Crystal, Space group, Case, Functional, Remark, Ionization potential (IP) [eV]
Sm₂O₂(O₂), C2/m, (100)-oriented surface, ML-r²SCAN+rVV10, 4f levels left out, 5.58
C₂H₅CuINS, P31c, (101̄0)-oriented surface, ML-r²SCAN+rVV10, -, 4.33
Na₃PtGa₃O₈ (sodium platinum gallium oxide), R3̄m, (0001)-oriented surface, ML-DFT (r2SCAN), -, 1.97
Li2Cr3SbO8, P63mc, (10-10) surface, ML-r²SCAN+U, -, 4.90
NdBCSe, Cmce, (041) surface, ML-r²SCAN+rVV10, 4f levels left out, 4.70
CsTlGa2S4, C2/c, (001) surface, ML-r²SCAN+rVV10, -, 5.11
Zn3Te2S, P21, (001) surface, ML-r²SCAN+rVV10, -, 5.70
K₆SnMgSc₄S₁₂, P2/m, (131)-oriented surface, ML-DFT (r2SCAN), -, 4.82